According to ML-r²SCAN, Mn₃Ni₄Mg (I4/mmm, No. 139) has a daylight transmission at 10 nm thickness of 32.2 %.

At the ML-r²SCAN+rVV10 level, Nd₄Bi₂O (I4/mmm, No. 139) shows a resistivity–mean free path product along the best axis of 20.3 ×10⁻¹⁶ Ω m².

At the ML-r²SCAN level, MgNiAg (F4̄3m, No. 216) shows a transverse contraction ratio of 0.337.

According to ML-r²SCAN, CaHfNi₂Sb₂ (P6₃/mmc, No. 194) has a stiffness coefficient c33 of 106 GPa.